Estimates, from a fitted model

# ML-estimated bulk modulus [GPa]; ML-estimated formation energy [eV/atom]; ML-estimated melting point [K]
LiGaSc2 = 62 -0.46 1300
KPt3 = 131 -0.15 1500
MnPPd = 113 -0.55 1300
AsFe6Sn6 = 105 -0.08 1200
V17Sb31 (P-4n2) = 86 -0.18 1200
AlGa2I6Br3 = 10.0 -0.84 460
F = 4.01 -0.22 78
V2SbRu2Ga = 168 -0.33 1600
Co3Al = 170 -0.25 1500
Co4O = 169 -0.34 1500
Na(CrAs3)4 = 73 -0.22 1200
Mn3Sn2Pb2O2F14 = 65 -2.58 1100
RbLuF4 = 48.5 -3.94 1300
NiH2SeO5 = 54 -1.04 840
Zr3GeC2 = 177 -1.02 2700
Ni0.6Na0.4O = 123 -1.36 1400